README: all listed values are machine-learned estimates of what the stated method would give and should not be cited as calculations or measurements. Some random noise has been added.

Method: ML-estimated r2SCAN; property: interface segregation energy (referenced to the dopant inside the semiconductor, negative if the best interface site attracts it); structure: one C atom in an interstitial position sitting between the Ni3Ge film and the Ge(110) surface (remark: an idealized interface); value: -2.0 eV.
For reference, the ML-estimated HSE06 interstitial trapping energy (energy before capture minus energy after, neutral charge states throughout) for an interstitial N atom held at the dopant-decorated vacancy BV in Ge is 3.6 eV.
Estimated pair binding energy for the nearest-neighbour pair of interstitial S and an interstitial B atom in zinc-blende AlAs (remark: all defects neutral) (ML-estimated HSE06): 2.3 eV.
Applied to a defect pair in germanium with the Ti_Ge substitutional defect next to a single Hf interstitial, ML-estimated HSE06 gives the complex binding energy (sum of the two neutral formation energies minus that of the neutral pair) as 1.36 eV.
